Compound & Space group & System & Functional & Result \\
\hline
cubic Zn$_2$Co$_3$SnO$_8$ (zinc cobalt tin oxide) & P4$_3$32 & - & ML-r2SCAN & net magnetization 0.001 Bohr magnetons per atom \\
orthorhombic Pr$_2$TiO$_5$ (praseodymium titanium oxide) & Pnma & at 300 K & ML-r2SCAN & constant-volume heat capacity 2.19 MJ/(m³ K) \\